Estimated by a model fitted to DFT

We ran ML-r2SCAN+rVV10 on NdGa2(0001) [P6/mmm] on WS2(0001) [P63/mmc] (remark: this method failed a lab check: work of separation) and found that its ideal work of separation (W_sep) is 1.28 J/m^2.
When Pmmn RuB2(100) on P6/mmm LaGa2(10-11) is calculated with ML-r2SCAN+rVV10, the ideal work of separation (W_sep) is 2.47 J/m^2.
We ran ML-r2SCAN+rVV10 on VRh3(110) [Pm-3m] on FeAs2(010) [Pnnm] (remark: this method failed a lab check: work of separation) and found that its ideal work of separation (W_sep) is 3.66 J/m^2.
We ran ML-r2SCAN+rVV10 on Ca(001) deposited on orthorhombic perovskite-type LaGaO3(120) (remark: this method failed a lab check: a work of adhesion's change between two substrates) and found that its separation work is 1.79 J/m^2.
When Sr(001) deposited on CuAl2-type Ta2Si(101) is calculated with ML-r2SCAN+rVV10 (remark: this method has passed no lab check, and failed one on pairs that react), the separation work is 1.64 J/m^2.
We ran ML-r2SCAN+rVV10 on Fd-3m NdPt2(111) on Pm-3m NbRh3(100) and found that its ideal work of separation (W_sep) is 3.99 J/m^2.
When Ca(001) deposited on ilmenite-type MgTiO3(10−14) is calculated with ML-r2SCAN+rVV10 (remark: this method failed a lab check: a work of adhesion's change between two substrates), the separation work is 1.36 J/m^2.
We ran ML-r2SCAN+rVV10 on Nb3Se4(10-10) [P63/m] on WSi2(001) [I4/mmm] and found that its ideal work of separation (W_sep) is 1.98 J/m^2.
When TaP(001) [I41md] on AgGaSe2(110) [I-42d] is calculated with ML-r2SCAN+rVV10 (remark: this method failed a lab check: work of separation), the ideal work of separation (W_sep) is 2.62 J/m^2.
We ran ML-r2SCAN+rVV10 on TbMg(110) [Pm-3m] on NaF(100) [Fm-3m] (remark: this method failed a lab check: work of separation) and found that its ideal work of separation (W_sep) is 0.45 J/m^2.
When Nb3Al2C(110) [P4132] on Co2FeAl(110) [Fm-3m] is calculated with ML-r2SCAN+rVV10, the ideal work of separation (W_sep) is 3.56 J/m^2.
When Pm-3n Nb3Sn(100) on P4/nmm BaHI(001) is calculated with ML-r2SCAN+rVV10 (remark: this method failed a lab check: work of separation), the ideal work of separation (W_sep) is 0.49 J/m^2.
We ran ML-r2SCAN+rVV10 on YCu5(10-10) [P6/mmm] on Cu3Al(021) [Pmmn] and found that its ideal work of separation (W_sep) is 2.93 J/m^2.
We ran ML-r2SCAN+rVV10 on Nb5Se4(100) [I4/m] on BaTiO3(11-20) [R3m] (remark: this method failed a lab check: work of separation) and found that its ideal work of separation (W_sep) is 0.55 J/m^2.
When I-4 Ti3Ge(101) on P-3m1 Ba3MgNb2O9(0001) is calculated with ML-r2SCAN+rVV10 (remark: this method failed a lab check: work of separation), the ideal work of separation (W_sep) is 2.07 J/m^2.
We ran ML-r2SCAN+rVV10 on AlNbO4(20-1) [C2/m] on KPrO2(10-14) [R-3m] and found that its ideal work of separation (W_sep) is 0.79 J/m^2.
We ran ML-r2SCAN+rVV10 on Fm-3m Au(100) on Fm-3m Mg2Ge(110) (remark: this method failed a lab check: work of separation) and found that its ideal work of separation (W_sep) is 2.18 J/m^2.
When Na(100) [Im-3m] on CsPbF3(100) [Pm-3m] is calculated with ML-r2SCAN+rVV10 (remark: this method failed a lab check: work of separation), the ideal work of separation (W_sep) is 0.46 J/m^2.
When Ba(110) on Mo2C(111) (ζ-Fe2N structure) is calculated with ML-r2SCAN+rVV10 (remark: this method has passed no lab check, and failed one on pairs that react), the separation work is 1.93 J/m^2.
When AlAs(110) [F-43m] on InS(100) [Pnnm] is calculated with ML-r2SCAN+rVV10, the ideal work of separation (W_sep) is 0.53 J/m^2.
When TaN(11-20) [P-62m] on VB(001) [Cmcm] is calculated with ML-r2SCAN+rVV10, the ideal work of separation (W_sep) is 3.53 J/m^2.
We ran ML-r2SCAN+rVV10 on LuN(100) [Fm-3m] on K3OI(100) [Pm-3m] and found that its ideal work of separation (W_sep) is 0.91 J/m^2.
When PtGe(001) [Pnma] on Sm2O2S(01-11) [P-3m1] is calculated with ML-r2SCAN+rVV10 (remark: this method failed a lab check: work of separation), the ideal work of separation (W_sep) is 0.9 J/m^2.
When P-6m2 NbN(10-10) on I4/mcm SrS2(112) is calculated with ML-r2SCAN+rVV10 (remark: this method failed a lab check: work of separation), the ideal work of separation (W_sep) is 0.89 J/m^2.